Estimated by a model fitted to DFT

Fm-3m Ir(110) on P42/mnm IrO2(100) by surrogate r2SCAN+rVV10 => work of separation 3.23 J/m²
Pm-3m TbZn(100) on Cmcm ScSi(111) by surrogate r2SCAN+rVV10 => work of separation 2.42 J/m²
P42/mnm MoO2(001) on P63/mmc Ru(0001) by surrogate r2SCAN+rVV10 => work of separation 2.16 J/m²
Ir₄Si₅(100) on top of fcc Co(111) by surrogate r2SCAN+rVV10 => work of separation 3.24 J/m²
Ir(001) on YTaO4(010) (M′-fergusonite structure) by surrogate r2SCAN+rVV10 (remark: this method failed a lab check: a work of adhesion's change between two substrates) => work of separation 1.15 J/m²
P-62m SrAs(10-10) on R-3m RbDyO2(0001) by surrogate r2SCAN+rVV10 => work of separation 0.31 J/m²
P63/mmc AlTi4N3(0001) on Fm-3m Ca(111) by surrogate r2SCAN+rVV10 => work of separation 2.27 J/m²
Pm-3m SmRh(110) on Pmn21 AgCd2GaS4(100) by surrogate r2SCAN+rVV10 (remark: this method failed a lab check: work of separation) => work of separation 1.87 J/m²